Surrogate-model predictions

At the estimated r2SCAN+rVV10 level, cubic HfRu(111) grown on cubic GaN(110) (remark: this method failed a lab check: work of separation) shows a work of interfacial separation of 2.9 J/m².
At the estimated r2SCAN+rVV10 level, cubic K<sub>2</sub>O(111) grown on rhombohedral Ga<sub>2</sub>O<sub>3</sub>(0001) shows a work of interfacial separation of 1 J/m².
According to estimated r2SCAN+rVV10, P63/mmc Ti(10-10) on P42/mnm RuO2(101) has a work of interfacial separation of 7.2 J/m².
According to estimated r2SCAN+rVV10, I-43d Th3P4(110) on Pm-3m BaZrO3(110) has a work of interfacial separation of 1.6 J/m².
According to estimated r2SCAN+rVV10, orthorhombic LaYO<sub>3</sub>(001) grown on cubic BaZrO<sub>3</sub>(110) has a work of interfacial separation of 2.7 J/m².
According to estimated r2SCAN+rVV10, cubic NaBr(100) grown on tetragonal HgCdTe<sub>2</sub>(001) [zincblende (100)] has a work of interfacial separation of 0.2 J/m².
According to estimated r2SCAN+rVV10, cubic ZnS(100) grown on cubic NaCl(100) has a work of interfacial separation of 0.5 J/m².
At the estimated r2SCAN+rVV10 level, cubic Ti<sub>2</sub>C(100) grown on cubic Ge(100) (remark: this method failed a lab check: work of separation) shows a work of interfacial separation of 2.7 J/m².
At the estimated r2SCAN+rVV10 level, P4/nmm PbClF(001) on F-43m CuI(110) shows a work of interfacial separation of 0.3 J/m².